crystal	symmetry	system	method	defect formation energy [eV]
Y3Ni4Ga4	I-43m	neutral Ga vacancy, Ga-rich	ML-r2SCAN	2.37
bismuth sulfide	Imm2	point defect V<sub>Bi</sub><sup>0</sup>, Bi-rich	ML-r2SCAN	2.46
TiNiH20C7S2N6	P-1	neutral N vacancy, N-rich	ML-r2SCAN	2.25
La<sub>5</sub>Sb<sub>2</sub>AsN	P4/mmm	point defect V<sub>N</sub><sup>0</sup>, N-rich	ML-r²SCAN+rVV10	3.25
SrCaN	F-43m	point defect V<sub>Sr</sub><sup>0</sup>, Sr-rich	ML-r2SCAN	1.24
NbCuZnIn	Pmmm	point defect V<sub>In</sub><sup>0</sup>, In-rich	ML-r2SCAN	2.47
cadmium phosphite	R-3	point defect V<sub>O</sub><sup>0</sup>, O-rich	ML-r2SCAN	4.15
Mg<sub>2</sub>IrGa<sub>3</sub>	R-3m	point defect V<sub>Ga</sub><sup>0</sup>, Ga-rich	ML-r2SCAN	0.85
BeZnSe2	I-42d	neutral Zn vacancy, Zn-rich	ML-r²SCAN+rVV10	3.84
Cu<sub>2</sub>HfO<sub>4</sub>	P2<sub>1</sub>/c	point defect V<sub>Hf</sub><sup>0</sup>, Hf-rich	ML-r2SCAN	13.50
YMoGe	Pnma	point defect V<sub>Mo</sub><sup>0</sup>, Mo-rich	ML-r2SCAN	1.48
CsIn<sub>2</sub>Sc<sub>2</sub>Sb<sub>3</sub>Te<sub>2</sub>	P-4m2	point defect V<sub>Te</sub><sup>0</sup>, Te-rich	ML-r²SCAN+rVV10	3.13